A fitted model's guesses for real and hypothetical materials (not simulated directly):

[ML-r2SCAN + SOC] Zr5Br2N5F3 [R-3m]: SOC-corrected r2SCAN band gap = 1.81 eV
[ML-r2SCAN + SOC] Li2Ca3Zn3O7 [P43212]: SOC-corrected r2SCAN band gap = 2.91 eV